Machine-learning estimates, not calculations

Calculations on a Cu2ZnGeS4(110)/BaMg2P2(0001) stack with estimated r2SCAN+rVV10 yield a work of interfacial separation of 0.9 J/m^2.
Calculations on a PtSi(100)/PdCu3(100) stack with estimated r2SCAN+rVV10 yield a work of interfacial separation of 3.3 J/m^2.
With estimated r2SCAN+rVV10, we obtain for a VP(10-10)/ZrAl3(001) stack a work of interfacial separation of 2.6 J/m^2.
Calculations on a HfTe3(001)/monoclinic HfZrO4(001) [ferroelectric hafnia (100)] stack with estimated r2SCAN+rVV10 (remark: this method failed a lab check: work of separation) yield a work of interfacial separation of 0.3 J/m^2.
Calculations on P4/mmm PdHg(111) on I-42d CuBS2(101) with estimated r2SCAN+rVV10 (remark: this method failed a lab check: work of separation) yield a work of interfacial separation of 1.6 J/m^2.
Calculations on a Ba2NF(10-14)/SrHCl(001) stack with estimated r2SCAN+rVV10 yield a work of interfacial separation of 0.4 J/m^2.
Calculations on an AgCu2PS4(010)/CsICl2(01-12) stack with estimated r2SCAN+rVV10 yield a work of interfacial separation of 0.3 J/m^2.
Calculations on a Nb3B4(001)/CuBSe2(103) stack with estimated r2SCAN+rVV10 (remark: this method failed a lab check: work of separation) yield a work of interfacial separation of 2.4 J/m^2.
With estimated r2SCAN+rVV10, we obtain for Fd-3m PrPt2(110) on Pnma PtGe(101) a work of interfacial separation of 2.9 J/m^2.
With estimated r2SCAN+rVV10, we obtain for a Mo5Si3(101)/TbZn(110) stack a work of interfacial separation of 3.2 J/m^2.
Calculations on a PdGe(011)/BaAg2(011) stack with estimated r2SCAN+rVV10 yield a work of interfacial separation of 1.7 J/m^2.
With estimated r2SCAN+rVV10, we obtain for the Sn-ended Ti2SnC(0001)/Ir(001) interface (remark: this method has passed no lab check, and failed one on pairs that react) a work of separation (WoS) of 4.3 J/m^2.
With estimated r2SCAN+rVV10, we obtain for a Ru2Si(001)/Sr2Sn(001) stack (remark: this method failed a lab check: work of separation) a work of interfacial separation of 2 J/m^2.
With estimated r2SCAN+rVV10, we obtain for P6/mmm LaCu2(0001) on C2/m NbTe2(20-1) a work of interfacial separation of 1.7 J/m^2.
Calculations on P42/mnm IrO2(110) on Pnma MgB4(101) with estimated r2SCAN+rVV10 (remark: this method failed a lab check: work of separation) yield a work of interfacial separation of 3.4 J/m^2.
Calculations on the NbN(001)/Nb(110) interface with estimated r2SCAN+rVV10 (remark: this method has passed no lab check, and failed one on pairs that react) yield a work of separation (WoS) of 3.1 J/m^2.
Calculations on a Ti2AlN(0001)/InSe(0001) [P6_3/mmc] stack with estimated r2SCAN+rVV10 (remark: this method failed a lab check: work of separation) yield a work of interfacial separation of 2.3 J/m^2.
Calculations on an AlN(0001)A/MgPSe3(0001) stack with estimated r2SCAN+rVV10 yield a work of interfacial separation of 0.8 J/m^2.
With estimated r2SCAN+rVV10, we obtain for a TiSi2(010) [Fddd]/ScN(100) stack (remark: this method failed a lab check: work of separation) a work of interfacial separation of 1.2 J/m^2.
Calculations on a TbZn(100)/CuAu(101) stack with estimated r2SCAN+rVV10 yield a work of interfacial separation of 3 J/m^2.
Calculations on an Yb(100)/ZrS3(001) stack with estimated r2SCAN+rVV10 (remark: this method failed a lab check: work of separation) yield a work of interfacial separation of 1.9 J/m^2.
Calculations on the LiTaO3(10−10)/K(110) interface with estimated r2SCAN+rVV10 (remark: this method failed a lab check: a work of adhesion's change between two substrates) yield a work of separation (WoS) of 0.8 J/m^2.
Calculations on an YF3(010)/BaCeO3(001) stack with estimated r2SCAN+rVV10 yield a work of interfacial separation of 1.2 J/m^2.
Calculations on a SrCN2(01-12)/tetragonal PbTiO3(100) stack with estimated r2SCAN+rVV10 yield a work of interfacial separation of 1.4 J/m^2.